Estimated by a model fitted to DFT

crystal & case & theory & remark & result \\
\hline
monoclinic HfO$_2$ & Co$_\text{i}$-As$_\text{Hf}$ & ML-predicted DFT-HSE06 & shallow levels aren't counted & (3+/2+) defect level above the top of the valence band 2.43 eV \\
4H-SiC & O$_\text{C}$-F$_\text{C}$ & ML-predicted DFT-HSE06 & - & pair binding energy for F$_\text{C}^{•••}$ + O$_\text{C}^{••}$ -> (F$_\text{C}$–O$_\text{C}$)$^{•••••}$ (positive = bound) -1.98 eV \\